# Learned estimates of DFT results for known or invented materials (not calculations)

We ran ML-r2SCAN+rVV10 on Cs₂SmAsPS₇ (P2₁/c, no. 14) and found that its vibrational free energy at 1000 K is -400 meV per atom.
When Sr3H3BrCl2O3 (P-1) is calculated with ML-DFT-r2SCAN, the vibrational free energy at 1000 K is -243 meV per atom.
We ran ML-r2SCAN+rVV10 on InSiTe3 (P-31m) and found that its vibrational free energy at 1000 K is -475 meV per atom.
When ZnGeAs₄P (Pm, no. 6) is calculated with ML-r2SCAN+rVV10, the vibrational free energy at 1000 K is -391 meV per atom.
When KNaAl₂O(PO₄)₂ (Pnma, no. 62) is calculated with ML-DFT-r2SCAN, the vibrational free energy at 1000 K is -162 meV per atom.
We ran ML-DFT-r2SCAN on ordered K₀.₅Na₀.₅TbO₂ (Pmna, no. 53) and found that its vibrational free energy at 1000 K is -291 meV per atom.
When BiGa2O5 (P-1) is calculated with ML-DFT-r2SCAN, the vibrational free energy at 1000 K is -231 meV per atom.
When BaYAuSe₃ (C2/m, no. 12) is calculated with ML-DFT-r2SCAN, the vibrational free energy at 1000 K is -510 meV per atom.
We ran ML-r2SCAN+rVV10 on Sr2Gd2O2Se3 (C2/m) and found that its vibrational free energy at 1000 K is -402 meV per atom.
When SrPb₃ (Pm3̄m, no. 221) is calculated with ML-DFT-r2SCAN, the vibrational free energy at 1000 K is -631 meV per atom.
When RuTaO₄ (P2₁/c, no. 14) is calculated with ML-DFT-r2SCAN, the vibrational free energy at 1000 K is -197 meV per atom.
When La₅ScSe₆ (C2/m, no. 12) is calculated with ML-DFT-r2SCAN, the vibrational free energy at 1000 K is -463 meV per atom.
When K₂Ti₄O₉ (C2/c, no. 15) is calculated with ML-r2SCAN+U+rVV10, the vibrational free energy at 1000 K is -219 meV per atom.
We ran ML-r2SCAN+U on NiPb(BS3)2 (R-3) and found that its vibrational free energy at 1000 K is -293 meV per atom.
We ran ML-r2SCAN+rVV10 on Pt₂CrS₄ (P1̄, no. 2) and found that its vibrational free energy at 1000 K is -315 meV per atom.
When Rb₂HTeI (R3m, no. 160) is calculated with ML-r2SCAN+rVV10, the vibrational free energy at 1000 K is -517 meV per atom.